Values estimated by a neural network for possibly hypothetical materials (not first-principles results).

When an AlGa3N4(010) (Cm) [wurtzite (11-20)]/tribarium silicate (001) (I4/mcm) junction is calculated with ML-r2SCAN+rVV10 with HSE06 band edges, the valence band offset of the film with respect to the substrate is -0.5 eV.

We ran ML-r2SCAN+rVV10 with HSE06 band edges on P63mc AlN(10-10) on F-43m CdS(110) and found that its valence band offset of the film with respect to the substrate is -0.8 eV.

We ran ML-r2SCAN+rVV10 with HSE06 band edges on a strontium pyrotantalate (010) (Cmcm)/KNdS2(10-14) (R-3m) junction (remark: 4f levels left out) and found that its valence band offset of the film with respect to the substrate is -2.5 eV.

When a silver molybdate (111) (Fd-3m)/aluminum antimonide (111)B (F-43m) junction is calculated with ML-r2SCAN+rVV10 with HSE06 band edges, the valence band offset of the film with respect to the substrate is -1.7 eV.

We ran ML-r2SCAN+rVV10 with HSE06 band edges on a barium hexafluorogermanate (11-20) (R-3m)/RuAl2(001) (Fddd) junction, coincidence cell 2 and found that its valence band offset of the film with respect to the substrate is -7.0 eV.

We ran ML-r2SCAN+rVV10 with HSE06 band edges on P63cm YInO3(10-10) on Pm-3m KMnF3(100) and found that its valence band offset of the film with respect to the substrate is -0.5 eV.

When P-3m1 ZrS2(0001) on P42/mnm GeO2(100), fit 2 is calculated with ML-r2SCAN+rVV10 with HSE06 band edges, the valence band offset of the film with respect to the substrate is 2.6 eV.

When a MgO2H2(0001) (P-3m1)/boron suboxide (01-12) (R-3m) junction is calculated with ML-r2SCAN+rVV10 with HSE06 band edges, the valence band offset of the film with respect to the substrate is -0.6 eV.

When P-3m1 SnS2(0001) on P-3m1 Nd2O3(0001) is calculated with ML-r2SCAN+rVV10 with HSE06 band edges (remark: 4f levels left out), the valence band offset of the film with respect to the substrate is -0.8 eV.

When Pm-3m LaAlO3(110) on I41/amd ScPO4(100) is calculated with ML-r2SCAN+rVV10 with HSE06 band edges, the valence band offset of the film with respect to the substrate is 1.0 eV.

We ran ML-r2SCAN+rVV10 with HSE06 band edges on a silicon(110) (Fd-3m)/BaAu2P4(111) (Fddd) junction, coincidence cell 2 and found that its valence band offset of the film with respect to the substrate is -0.1 eV.

We ran ML-r2SCAN+rVV10 with HSE06 band edges on P63mc MgTe(11-20) on Pnma CaAgS2(100) and found that its valence band offset of the film with respect to the substrate is -0.1 eV.

When a zinc gallate (111) (Fd-3m)/molybdenum disulfide (0001) (P6_3/mmc) junction is calculated with ML-r2SCAN+rVV10 with HSE06 band edges, the valence band offset of the film with respect to the substrate is -0.1 eV.

When a LaAsSe(001) (Pnma)/calcium sulfide (100) (Fm-3m) junction is calculated with ML-r2SCAN+rVV10 with HSE06 band edges, the valence band offset of the film with respect to the substrate is 1.5 eV.

When a calcium selenide (100) (Fm-3m)/LiAlGe(110) (F-43m) junction is calculated with ML-r2SCAN+rVV10 with HSE06 band edges, the valence band offset of the film with respect to the substrate is -2.1 eV.

When an antimony triiodide (0001) (R-3)/barium hexafluorostannate (11-20) (R-3) junction is calculated with ML-r2SCAN+rVV10 with HSE06 band edges, the valence band offset of the film with respect to the substrate is 4.8 eV.

We ran ML-r2SCAN+rVV10 with HSE06 band edges on a cesium sulfide (101) (Pnma)/barium selenide (100) (Fm-3m) junction and found that its valence band offset of the film with respect to the substrate is 0.3 eV.

We ran ML-r2SCAN+rVV10 with HSE06 band edges on a copper indium oxide (01-12) (R-3m)/RbLaO2(10-14) (R-3m) junction and found that its valence band offset of the film with respect to the substrate is 1.0 eV.

We ran ML-r2SCAN+rVV10 with HSE06 band edges on a magnesium niobate (010) (Pbcn)/beryllium telluride (110) (F-43m) junction and found that its valence band offset of the film with respect to the substrate is -4.1 eV.

We ran ML-r2SCAN+rVV10 with HSE06 band edges on a Ge2ON2(100) (Cmc2_1)/Ca3Ti2O7(100) (Cmc2_1) junction and found that its valence band offset of the film with respect to the substrate is -0.6 eV.

When a cobalt(II) fluoride (110) (P4_2/mnm)/lutetium nitride (100) (Fm-3m) junction is calculated with ML-r2SCAN+rVV10 with HSE06 band edges, the valence band offset of the film with respect to the substrate is -2.7 eV.

When a zinc tin phosphide (110) (I-42d)/germanium difluoride (100) (P2_12_12_1) junction is calculated with ML-r2SCAN+rVV10 with HSE06 band edges, the valence band offset of the film with respect to the substrate is 1.6 eV.

When a lithium bromide (100) (Fm-3m)/cadmium metaarsenate (10-12) (P-31m) junction, coincidence cell 2 is calculated with ML-r2SCAN+rVV10 with HSE06 band edges, the valence band offset of the film with respect to the substrate is 1.9 eV.

We ran ML-r2SCAN+rVV10 with HSE06 band edges on Fm-3m KCl(100) on P-3m1 La2O3(0001) and found that its valence band offset of the film with respect to the substrate is -1.4 eV.

When Fddd Ag2SO4(011) on P42/nmc HfO2(100), fit 2 is calculated with ML-r2SCAN+rVV10 with HSE06 band edges, the valence band offset of the film with respect to the substrate is 0.7 eV.

When a Bi2TeO5(100) (Aem2)/calcium titanate (010) (Pnma) junction is calculated with ML-r2SCAN+rVV10 with HSE06 band edges, the valence band offset of the film with respect to the substrate is 0.8 eV.

When P-4m2 Ga2AsP(100) [zincblende (110)] on P21/c Ba2Bi2O5(10-1) is calculated with ML-r2SCAN+rVV10 with HSE06 band edges, the valence band offset of the film with respect to the substrate is 1.5 eV.

We ran ML-r2SCAN+rVV10 with HSE06 band edges on an Ag2GeS3(010) (Cmc2_1)/cadmium selenide (10-10) (P6_3mc) junction and found that its valence band offset of the film with respect to the substrate is 0.2 eV.

When a strontium titanate (100) (Pm-3m)/silicon(100) (Fd-3m) junction, coincidence cell 3 is calculated with ML-r2SCAN+rVV10 with HSE06 band edges, the valence band offset of the film with respect to the substrate is -2.6 eV.

We ran ML-r2SCAN+rVV10 with HSE06 band edges on F-43m GaSb(110) on Fm-3m Ar(110) and found that its valence band offset of the film with respect to the substrate is 6.3 eV.

We ran ML-r2SCAN+rVV10 with HSE06 band edges on a copper tantalum sulfide (110) (P-43m)/germanium telluride (100) (Fm-3m) junction and found that its valence band offset of the film with respect to the substrate is -1.2 eV.

When a potassium hydride (100) (Fm-3m)/silver aluminum sulfide (110) (I-42d) junction is calculated with ML-r2SCAN+rVV10 with HSE06 band edges, the valence band offset of the film with respect to the substrate is 0.5 eV.